Machine-learning estimates, not calculations

ML-predicted HSE06 gives a pair made of lithium in an interstitial position and nitrogen in an interstitial position (Li<sub>i</sub>–N<sub>i</sub>) in rutile (titania) an association energy for (Li<sub>i</sub>–N<sub>i</sub>)<sup>••</sup> from Li<sub>i</sub><sup>•</sup> + N<sub>i</sub><sup>•</sup> (> 0 is attractive) of 0.16 eV. ML-estimated HSE06 gives P on Si's site next to a vacancy of Si in 3C-SiC [F-43m] an association energy for (P<sub>Si</sub>–V<sub>Si</sub>)′ from P<sub>Si</sub><sup>•</sup> + V<sub>Si</sub>′ + e⁻ (> 0 is attractive) of 0.99 eV. estimated HSE06 predicts that a pair made of an aluminum self-interstitial and manganese in an interstitial position (Al<sub>i</sub>–Mn<sub>i</sub>) in aluminium arsenide has an association energy for (Al<sub>i</sub>–Mn<sub>i</sub>)<sup>•</sup> from Al<sub>i</sub><sup>•</sup> + Mn<sub>i</sub><sup>×</sup> (> 0 is attractive) of 0.64 eV. ML-HSE06 predicts that a pair made of a single vacancy and vanadium in an interstitial position in elemental silicon has an association energy for (V<sub>Si</sub>–vanadium<sub>i</sub>)<sup>×</sup> from V<sub>Si</sub>′ + vanadium<sub>i</sub><sup>•</sup> (> 0 is attractive) of 2.79 eV.